Task: estimate the ML-r2SCAN+rVV10 with HSE06 band edges result for V(110) on top of LiYF4(101).
Answer: n-SBH 3.41 eV

Task: estimate the ML-r2SCAN+rVV10 with HSE06 band edges result for Fe(110) on top of AlN(11−20).
Answer: n-SBH 2.76 eV

Q: What does ML-r2SCAN+rVV10 with HSE06 band edges give for Ni(001) on top of Li3PO4(010)?
A: The n-SBH is 4.11 eV.

Task: estimate the ML-r2SCAN+rVV10 with HSE06 band edges result for Cu3Au(111) on top of β-gallia-type Ga2O3(010).
Answer: n-SBH 1.43 eV

Task: estimate the ML-r2SCAN+rVV10 with HSE06 band edges result for CuAu(101) on Na2O(111) (antifluorite structure).
Answer: n-SBH 2.60 eV

Task: estimate the ML-r2SCAN+rVV10 with HSE06 band edges result for Hf(0001) on top of SnO2(110).
Answer: n-SBH -0.48 eV

Task: estimate the ML-r2SCAN+rVV10 with HSE06 band edges result for K(110) on top of baddeleyite-type ZrO2(−111).
Answer: n-SBH 0.38 eV

Task: estimate the ML-r2SCAN+rVV10 with HSE06 band edges result for Cu(111) on TiO2(110) (brookite structure).
Answer: n-SBH 0.41 eV

Task: estimate the ML-r2SCAN+rVV10 with HSE06 band edges result for Cu(001) on top of La-ended La2SiO5(010).
Answer: n-SBH 2.33 eV

Q: What does ML-r2SCAN+rVV10 with HSE06 band edges give for Pd(111) on top of LaInO3(100)?
A: The n-SBH is 2.06 eV.

Task: estimate the ML-r2SCAN+rVV10 with HSE06 band edges result for Al3Sc(111) on top of polar orthorhombic hafnia-type HfO2(100).
Answer: n-SBH 1.63 eV

Task: estimate the ML-r2SCAN+rVV10 with HSE06 band edges result for Mo(110) on top of YPO4(100).
Answer: n-SBH 3.29 eV

Task: estimate the ML-r2SCAN+rVV10 with HSE06 band edges result for Sc(0001) on top of LaGaO3(100).
Answer: n-SBH 1.21 eV

Task: estimate the ML-r2SCAN+rVV10 with HSE06 band edges result for Mo(110) on top of zinc blende-type SiC(110).
Answer: n-SBH 0.55 eV

Task: estimate the ML-r2SCAN+rVV10 with HSE06 band edges result for Fe(110) on top of BaWO4(001).
Answer: n-SBH 1.76 eV

Q: What does ML-r2SCAN+rVV10 with HSE06 band edges give for Mo(110) on WO3(−101) (monoclinic tungsten trioxide structure)?
A: The n-SBH is -0.07 eV.

Q: What does ML-r2SCAN+rVV10 with HSE06 band edges give for Re(0001) on top of KBr(001)?
A: The n-SBH is 2.25 eV.

Task: estimate the ML-r2SCAN+rVV10 with HSE06 band edges result for Cu(001) on YF3(111) (β-YF3 structure).
Answer: n-SBH 4.02 eV

Q: What does ML-r2SCAN+rVV10 with HSE06 band edges give for Pt3Sn(111) on top of tetragonal zirconia-type HfO2(101)?
A: The n-SBH is 2.87 eV.

Task: estimate the ML-r2SCAN+rVV10 with HSE06 band edges result for CoAl(110) on top of anatase-type TiO2(001).
Answer: n-SBH 0.17 eV

Q: What does ML-r2SCAN+rVV10 with HSE06 band edges give for CuZn(110) on top of quartz-type SiO2(0001)?
A: The n-SBH is 2.69 eV.

Task: estimate the ML-r2SCAN+rVV10 with HSE06 band edges result for Sb(0001) on top of SrO-ended SrTiO3(001).
Answer: n-SBH 2.34 eV

Task: estimate the ML-r2SCAN+rVV10 with HSE06 band edges result for Re(0001) on top of polar orthorhombic hafnia-type HfO2(110).
Answer: n-SBH 2.58 eV

Q: What does ML-r2SCAN+rVV10 with HSE06 band edges give for Os(0001) on top of NaF(110)?
A: The n-SBH is 3.76 eV.

Task: estimate the ML-r2SCAN+rVV10 with HSE06 band edges result for Ni(001) on top of Sr2TiO4(001).
Answer: n-SBH 0.56 eV

Task: estimate the ML-r2SCAN+rVV10 with HSE06 band edges result for CuPd(110) on top of BaO(001).
Answer: n-SBH 1.80 eV

Q: What does ML-r2SCAN+rVV10 with HSE06 band edges give for Sn(100) on Sr2TiO4(001) (K2NiF4 structure)?
A: The n-SBH is 0.33 eV.

Q: What does ML-r2SCAN+rVV10 with HSE06 band edges give for Hf(0001) on top of NaTaO3(001)?
A: The n-SBH is -0.02 eV.

Task: estimate the ML-r2SCAN+rVV10 with HSE06 band edges result for Cr(110) on top of Mg2SiO4(100).
Answer: n-SBH 2.74 eV

Task: estimate the ML-r2SCAN+rVV10 with HSE06 band edges result for Cd(0001) on top of BeAl2O4(101).
Answer: n-SBH 4.30 eV

Q: What does ML-r2SCAN+rVV10 with HSE06 band edges give for Zn(0001) on top of CaWO4(112)?
A: The n-SBH is 1.18 eV.

Task: estimate the ML-r2SCAN+rVV10 with HSE06 band edges result for Cu(111) on top of BaO-ended BaSnO3(001).
Answer: n-SBH -0.07 eV